ML-HSE06 hybrid DFT gives a N$_{\mathrm{Se}}$ center in triclinic CsSnSe$_{3}$ (P-1) (remark: further charges may be stable) a transition level above valence band (0/-1) of 1.50 eV.

ML-r2SCAN with HSE06 band edges predicts that a H$_{\mathrm{i}}$ center in monoclinic YNb$_{2}$PO$_{9}$ (C2/c) (remark: further charges may be stable) has a transition level above valence band (0/-1) of 4.40 eV.

ML-HSE06 hybrid DFT gives a V$_{\mathrm{Cu}}$ center in orthorhombic Ba$_{4}$Y$_{4}$GaCu$_{3}$Se$_{12}$ (Cmcm) (remark: further charges may be stable) a transition level above valence band (0/-1) of 0.07 eV.

ML-r2SCAN with HSE06 band edges predicts that a Sc$_{\mathrm{Cu}}$ center in rhombohedral CuScSe$_{2}$ (R-3m) (remark: further charges may be stable) has a transition level above valence band (0/-1) of 1.60 eV.

ML-r2SCAN with HSE06 band edges gives an Al$_{\mathrm{Si}}$ center in tetragonal SrMg$_{3}$SiN$_{4}$ (I4$_{1}$/a) (remark: further charges may be stable) a transition level above valence band (0/-1) of 0.67 eV.

ML-r2SCAN with HSE06 band edges gives a Mg$_{\mathrm{Sc}}$ center in cubic Sc$_{4}$C$_{3}$ (I-43d) (remark: further charges may be stable) a transition level above valence band (0/-1) of 0.00 eV.

ML-DD-RSH-CAM gives a V$_{\mathrm{P}}$ center in monoclinic ZnSiAsP (Cc) (remark: further charges may be stable) a transition level above valence band (0/-1) of 0.98 eV.

ML-DD-RSH-CAM predicts that a sulfur vacancy in Cu2ZnGeS4 (copper zinc germanium sulfide) (Pmn21) (remark: further charges may be stable) has a transition level above valence band (0/-1) of 1.89 eV.

ML-r2SCAN with HSE06 band edges predicts that an Ag$_{\mathrm{Zn}}$ center in tetragonal YZnAsO (P4/nmm) (remark: further charges may be stable) has a transition level above valence band (0/-1) of 0.00 eV.

ML-HSE06 hybrid DFT predicts that vanadium substituting for Bi in hexagonal Li$_{25}$CaBi$_{9}$ (P6$_{3}$/mcm) (remark: further charges may be stable) has a transition level above valence band (0/-1) of 0.31 eV.

ML-r2SCAN+rVV10 with HSE06 band edges predicts that a Cr$_{\mathrm{Sb}}$ center in rhombohedral BiSbTe$_{3}$ (R3m) (remark: further charges may be stable) has a transition level above valence band (0/-1) of 0.29 eV.

ML-r2SCAN with HSE06 band edges predicts that a Li$_{\mathrm{Mg}}$ center in olivine-type Mg$_{2}$GeSe$_{4}$ (remark: further charges may be stable) has a transition level above valence band (0/-1) of 0.42 eV.